Machine-learning estimates, not calculations

{"compound": "tetragonal FePt(001)/tetragonal Pd4Se(100) interface", "method": "estimated r2SCAN+rVV10", "work of separation [J/m²]": 4.17}
{"compound": "Pm-3m TbHg(100) on Fm-3m Rh(100)", "method": "estimated r2SCAN+rVV10", "work of separation [J/m²]": 4.51}
{"compound": "I4/mmm La2BiO2(103) on Cmcm BaZnOS(010)", "method": "estimated r2SCAN+rVV10", "remark": "this method failed a lab check: work of separation", "work of separation [J/m²]": 0.58}
{"compound": "R3m KNO3(11-20) on Cc Cu2SiS3(010)", "method": "estimated r2SCAN+rVV10", "work of separation [J/m²]": 0.48}
{"compound": "rhombohedral Bi2Te3(0001)/orthorhombic CsS(010) interface", "method": "estimated r2SCAN+rVV10", "work of separation [J/m²]": 0.24}
{"compound": "R-3m BaSiF6(10-10) on P4/mmm K2PtCl4(001)", "method": "estimated r2SCAN+rVV10", "work of separation [J/m²]": 0.46}
{"compound": "tetragonal CoGa3(111)/CaCu5-type YCo5(0001) interface", "method": "estimated r2SCAN+rVV10", "work of separation [J/m²]": 3.68}
{"compound": "tetragonal TiAl(001)/tetragonal Rb2HgO2(001) interface", "method": "estimated r2SCAN+rVV10", "remark": "this method failed a lab check: work of separation", "work of separation [J/m²]": 0.29}